Learned estimates of DFT results for possibly hypothetical materials (not first-principles results).

Crystal, Symmetry, System, Method, Remark, Result
"La0.5Y0.5Ga0.25Sc0.75O3/KSbO3 heterojunction, pseudomorphic on LaAl0.25Sc0.75O3(001)", -, -, an ML model of a dielectric-dependent hybrid + spin-orbit coupling, this method failed a lab check, CBM of KSbO3 relative to La0.5Y0.5Ga0.25Sc0.75O3 -4.04 eV
ML ZrS3 in contact with Cu(100), -, -, ML-r²SCAN+rVV10 with HSE06 band edges, this method failed a lab check, n-type SBH 0.25 eV
Os5Pt(0001) slab, "P-62m, #189", -, ML-LDA, -, surface energy per unit area 3.08 J/m^2
"Ag3Ru/a-HfSiO4 interface, interfacial oxygen 7 nm⁻²", -, -, ML-r2SCAN, a learned potential made the glass; this method failed a lab check, effective work function (EWF) 5.82 eV
Fm-3m NiSi2(111) on C2/m Al2O3(100), -, -, ML-r²SCAN+rVV10, this method failed a lab check, work of separation per unit area 0.42 J/m^2
GaSiAsO5(112) slab, "P21/c, #14", from the bulk band edges, ML-r2SCAN, -, ionization potential 7.75 eV
Ru3Ta5(10-14) slab, "R-3m, #166", -, ML-r2SCAN, -, vacuum work function 3.95 eV
"AlP0.375Sb0.625/In0.25Al0.75P heterojunction, pseudomorphic on GaP(001)", -, -, ML-HSE06 + spin-orbit coupling, this method failed a lab check, CBM of In0.25Al0.75P relative to AlP0.375Sb0.625 0.26 eV
amorphous Si0.52Mg0.2Sc0.16Al0.12OxNy (N/(N+O) = 0.35), -, -, ML-r2SCAN, a learned potential made the glass, formation energy per atom -2.37 eV per atom
CaY2Te2Se2, P42/nnm, -, ML-r2SCAN, without LO-TO splitting, maximum zone-center phonon frequency (no LO-TO splitting) 222 cm-1
Mg solute in Ru at 500 K, -, -, ML-r2SCAN, -, free energy of solute segregation to grain boundaries -0.59 eV
NpSr2Cs2O6, "C2/m, #12", -, ML-PBEsol, -, bulk elastic modulus 49.9 GPa